Ba2TeSe (space group R-3m), (10-14) surface; ML-r2SCAN+rVV10; IP: 4.43 eV